According to ML-r²SCAN, PbOs$_{2}$O$_{6}$ [I222] has a net magnetization of 0.000 μ_B/atom.
At the ML-r²SCAN+U+rVV10 level, TiCo$_{5}$O$_{9}$F [Pmmn] (at 300 K) shows a phonon thermal conductivity (κ$_{ph}$) of 34.0 W m-1 K-1.